| Crystal | Symmetry | System | Theory | Remark | (+/0) charge transition level above the VBM [eV] |
|---|---|---|---|---|---|
| Os2Si3 | Pbcn, No. 60 | phosphorus dopant on a silicon site | ML-HSE06 hybrid DFT | further charges may be stable | 1.42 |
| GeSiSb2As2 | Pbam, No. 55 | antimony-on-germanium antisite | ML-r²SCAN with HSE06 band edges | further charges may be stable | 0.86 |
| Li6Ge2O7 | P21/c, No. 14 | oxygen-on-lithium antisite | ML-DD-RSH-CAM | further charges may be stable | 3.19 |
| BaZrO3 | R-3c, No. 167 | niobium dopant on a zirconium site | ML-r²SCAN with HSE06 band edges | further charges may be stable | 3.86 |